Estimates for ideal, clean interfaces

Task: estimate the ML-predicted r²SCAN+rVV10 result for P-6m2 ZrTe(10-10) on Fm-3m Ni(100).
Answer: interfacial work of separation 2.04 J/m²

Q: What does ML-predicted r²SCAN+rVV10 give for a film of RuAl(110) on GaN(11−20) (remark: this method failed its lab check)?
A: The interfacial work of separation is 2.36 J/m².

Task: estimate the ML-predicted r²SCAN+rVV10 result for Im-3m Li(100) on Pmc21 ScAlN2(100) [wurtzite (11-20)] (remark: this method failed a lab check: work of separation).
Answer: interfacial work of separation 1.55 J/m²

Task: estimate the ML-predicted r²SCAN+rVV10 result for I4/mcm Pt3Ge(112) on Pm-3m NiAl(110).
Answer: interfacial work of separation 3.47 J/m²